Predictions of a model fitted to DFT for materials that may not exist (not calculations).

Within ML-DFT-r2SCAN, the a-Al2O3–GaLu interface, with 7 interfacial O atoms per nm² (remark: a learned potential made the glass; this method failed a lab check) is found to have a gate electrode EWF of 3.53 eV.
Within ML-DFT-r2SCAN, PrLuO2(O2) (#124) is found to have a formation energy per atom of -3.10 eV/atom.
Ti4B4O7N4H2 (#5) was studied in ML-DFT-r2SCAN, where its electronic part of the relative permittivity at the r²SCAN level equals 5.31.
Within ML-r²SCAN with HSE06 band edges, SrGe on GaP(001) (remark: this method failed a lab check) is found to have a Schottky barrier height for electrons of 1.00 eV.
C2S2 (#61) was studied in ML-r²SCAN+rVV10, averaged at 300 K, where its ⟨m_h*⟩ equals 3.20 m₀.
Within ML-DFT-HSE06, CaMnSiS4 (#4) is found to have an estimated VBM–CBM gap of 3.55 eV.
Within ML-DFT-r2SCAN, a pair of Al_Zn and Zn_Al antisite defects in SrPt2ZnAl intermetallic (#119) (charge: 0) is found to have a ΔE for site exchange of a nearby atom pair of -0.09 eV.
Within ML-r²SCAN with HSE06's shift, GaInPSe glass (atomic ratio Ga:In:P:Se = 34:28:15:23) (remark: a learned potential made the glass; this method failed a lab check) is found to have an estimated Tauc gap of 0.80 eV.
Within ML-DFT-r2SCAN, barium in iridium at 700 K is found to have a free energy of grain boundary segregation of -2.67 eV.
the Ge–Al0.625Ga0.375P0.75Sb0.25 heterointerface on GaAs(001) was studied in ML-HSE06 with spin–orbit coupling (remark: this method failed a lab check), where its ΔE_v (first layer relative to the second layer) equals 0.83 eV.
Within ML-r²SCAN+U, Li3MnO4 (lithium manganate(V)) (#19) (remark: without LO-TO splitting) is found to have a highest-frequency Γ mode without LO–TO splitting of 841 cm^-1.
Cd2MnS3 (cadmium manganese sulfide) (#225) was studied in ML-r²SCAN+rVV10, where its effective mass of electrons equals 0.237 m₀.